Si0.63Mg0.37Ox glass was studied in ML-r2SCAN (remark: a learned potential made the glass), where its formation energy equals -2.92 eV/atom.
monoclinic radium strontium fluoride RaSr2F8 [#8] was studied in ML-r2SCAN, where its hole mass equals 8.5 m_e.
Within ML-rev-vdW-DF2, orthorhombic potassium manganese scandium sulfide KMnScS3 [#63] is found to have a predicted band gap of 1.19 eV.
Within ML-r2SCAN, amorphous B43La42Y15 oxide (remark: a learned potential made the glass) is found to have a static dielectric constant of 15.9.